Machine-learning estimates, not calculations

{"compound": "hexagonal Zr5Al3C (0001) on top of cubic Laves phase MgCu2 (111)", "method": "estimated r²SCAN+rVV10", "separation work [J/m^2]": 3.45}
{"compound": "Pm-3n V3Ge(110) on Pnma LaInO3(100)", "method": "estimated r²SCAN+rVV10", "remark": "this method failed a lab check: work of separation", "separation work [J/m^2]": 3.13}
{"compound": "MgCu2-type NdPt2 (100) on top of MgCu2-type ZrW2 (100)", "method": "estimated r²SCAN+rVV10", "separation work [J/m^2]": 5.12}
{"compound": "Co2Si-type Ni2Ge (100) on top of cubic V3Ge (100)", "method": "estimated r²SCAN+rVV10", "separation work [J/m^2]": 3.66}
{"compound": "hexagonal NbAu2 (11-20) on top of pyrite-type PdAs2 (100)", "method": "estimated r²SCAN+rVV10", "separation work [J/m^2]": 2.54}
{"compound": "Pd2Si (0001) (Fe2P type) covered by Pb (001)", "method": "estimated r²SCAN+rVV10", "remark": "this method has passed no lab check, and failed one on pairs that react", "ideal work of separation (W_sep) [J/m^2]": 1.84}
{"compound": "orthorhombic TiSi (001) on top of cubic RbCl (110)", "method": "estimated r²SCAN+rVV10", "remark": "this method failed a lab check: work of separation", "separation work [J/m^2]": 0.7}
{"compound": "P4/mmm TaRu(101) on P6/mmm YSi2(11-20)", "method": "estimated r²SCAN+rVV10", "separation work [J/m^2]": 3}
{"compound": "cubic Ca (110) on top of 3C-Ag (110)", "method": "estimated r²SCAN+rVV10", "separation work [J/m^2]": 1.94}
{"compound": "cubic TaN (100) on top of monoclinic MoTe2 (001)", "method": "estimated r²SCAN+rVV10", "separation work [J/m^2]": 1.29}
{"compound": "α-Co2Si (001) on top of hexagonal VB2 (10-12)", "method": "estimated r²SCAN+rVV10", "separation work [J/m^2]": 4.13}
{"compound": "cubic Mo3Ge (100) on top of cubic NaCl (100)", "method": "estimated r²SCAN+rVV10", "remark": "this method failed a lab check: work of separation", "separation work [J/m^2]": 0.63}
{"compound": "Fm-3m Pt(111) on Pm-3n Nb3Sn(100)", "method": "estimated r²SCAN+rVV10", "separation work [J/m^2]": 5.03}
{"compound": "tetragonal Y2BiO2 (103) on top of cubic TbHg (110)", "method": "estimated r²SCAN+rVV10", "separation work [J/m^2]": 1.47}
{"compound": "D8m W5Si3 (110) on top of hexagonal TaSi2 (10-10)", "method": "estimated r²SCAN+rVV10", "separation work [J/m^2]": 4.07}
{"compound": "cubic Ba2MgWO6 (100) on top of monoclinic Al2O3 (100)", "method": "estimated r²SCAN+rVV10", "separation work [J/m^2]": 1.9}
{"compound": "orthorhombic Pd3B (001) on top of rhombohedral BiAlO3 (11-20)", "method": "estimated r²SCAN+rVV10", "remark": "this method failed a lab check: work of separation", "separation work [J/m^2]": 2.1}
{"compound": "orthorhombic Cu3Sn (001) on top of rutile-type RuO2 (110)", "method": "estimated r²SCAN+rVV10", "separation work [J/m^2]": 1.49}
{"compound": "cubic LaSe (100) on top of cubic ZrRh3 (100)", "method": "estimated r²SCAN+rVV10", "separation work [J/m^2]": 2.79}
{"compound": "Pm-3n V3Sn(100) on Fm-3m HgF2(100)", "method": "estimated r²SCAN+rVV10", "remark": "this method failed a lab check: work of separation", "separation work [J/m^2]": 3.53}
{"compound": "P-4m2 HgCdTe2(100) [zincblende (110)] on P-3m1 Er2O2Se(01-11)", "method": "estimated r²SCAN+rVV10", "separation work [J/m^2]": 0.34}
{"compound": "tetragonal NbP (101) on top of tetragonal Ti2N (110)", "method": "estimated r²SCAN+rVV10", "separation work [J/m^2]": 4.79}
{"compound": "orthorhombic Pd3Te2 (010) on top of tetragonal Ga2AsP (100) [zincblende (110)]", "method": "estimated r²SCAN+rVV10", "remark": "this method failed a lab check: work of separation", "separation work [J/m^2]": 1.03}
{"compound": "3C-Ag (111) on top of cubic LaRu2 (111)", "method": "estimated r²SCAN+rVV10", "separation work [J/m^2]": 1.96}
{"compound": "B-terminated AlB2 (0001) (aluminium diboride type) covered by Pt (001)", "method": "estimated r²SCAN+rVV10", "remark": "this method has passed no lab check, and failed one on pairs that react", "ideal work of separation (W_sep) [J/m^2]": 3.76}
{"compound": "tetragonal Mo5Si3 (110) on top of tetragonal Fe2B (101)", "method": "estimated r²SCAN+rVV10", "separation work [J/m^2]": 4.62}
{"compound": "P6/mmm NbAu2(10-11) on I-4 ZnGa2S4(100)", "method": "estimated r²SCAN+rVV10", "remark": "this method failed a lab check: work of separation", "separation work [J/m^2]": 1.33}
{"compound": "α-Co2Si (101) on top of hexagonal Li3P (10-10)", "method": "estimated r²SCAN+rVV10", "remark": "this method failed a lab check: work of separation", "separation work [J/m^2]": 1.81}
{"compound": "face-centered cubic Au (110) on top of tetragonal HfSiS (001)", "method": "estimated r²SCAN+rVV10", "separation work [J/m^2]": 0.87}
{"compound": "Fm-3m LaSe(100) on P63/mmc Mo2GaC(0001)", "method": "estimated r²SCAN+rVV10", "separation work [J/m^2]": 2.24}
{"compound": "cubic BaSnO3 (110) on top of γ-Mg2GeO4 (110)", "method": "estimated r²SCAN+rVV10", "separation work [J/m^2]": 3.29}
{"compound": "TiN(001) on SrSnO3(001) (orthorhombic perovskite structure)", "method": "estimated r²SCAN+rVV10", "remark": "this method failed a lab check: a work of adhesion's change between two substrates", "ideal work of separation (W_sep) [J/m^2]": 2.12}